Values estimated by a neural network for real and hypothetical materials (not first-principles results)

amorphous Sn46In36Zn18 oxide
functional: ML-r²SCAN+rVV10
remark: a learned potential made the glass
average coordination number of the cations: 5.55

CoRhIr2 [P4/mmm, tetragonal]
functional: ML-DFT (r2SCAN)
imaginary part of the dielectric constant due to interband transitions at 1.5 eV: 54.2

MoAs5Pt3Au [R3m, rhombohedral]
functional: ML-DFT (r2SCAN)
D(E_F): 0.348 per eV per atom

KCd4As3O12 [Cc]
functional: ML-DFT (r2SCAN)
cohesion energy: 3.91 eV per atom

HfGeSe4 [P-42c]
functional: ML-r²SCAN+rVV10
maximum phonon wavenumber: 302 cm⁻¹

Na4IrO4 [C222, orthorhombic]
functional: ML-r²SCANh
estimated minimum direct energy gap: 2.02 eV

Cs2Te [Pnma, orthorhombic]
functional: ML-r²SCAN+rVV10
phonon free energy F_ph(298 K): -100 meV/atom

BaPrBS4 [C2/m, monoclinic]
functional: ML-hybrid DFT (HSE06)
remark: 4f levels left out
estimated smallest direct gap including spin–orbit coupling (SOC): 3.07 eV

InSb2Te [P-3, trigonal]
functional: ML-r²SCAN+rVV10
volumetric mass density: 6.01 g/cc

Ca8Ni3Ag4Pd [I4/mmm, tetragonal]
functional: ML-DFT (r2SCAN)
reflectance at a wavelength of 550 nm: 63.5 %

MnRh2Ga2Al2 [P4mm, tetragonal]
functional: ML-DFT (r2SCAN)
absorption cross section per unit volume of a small sphere in water from 700 to 1350 nm: 5.99 μm²/μm³

CsNaCeCl6 [P-31c, trigonal]
functional: ML-r²SCAN+rVV10 shifted to the HSE06 gap
long-wavelength birefringence: 0.0078

Mg4PtAg2 [R-3m, rhombohedral]
functional: ML-DFT (r2SCAN)
average interband ε₂ between 800 and 2500 nm: 39.0

Pnnm CrB4(100) on Fm-3m TiN(100)
functional: ML-r²SCAN+rVV10
Φ(CrB4) − Φ(TiN): 1.28 eV

SbFe(CO3)2 [P21/c, monoclinic]
functional: ML-r²SCAN+U+rVV10
volumetric mass density: 4.26 g/cc

CsSmMgSe3 [Cmcm, orthorhombic]
functional: ML-r²SCAN+rVV10
shear-wave speed c_s: 1.82 km s⁻¹